S76Si16As8 glass
functional: ML-r2SCAN+D3
remark: a learned potential made the glass
estimated gap without tail states: 2.58 eV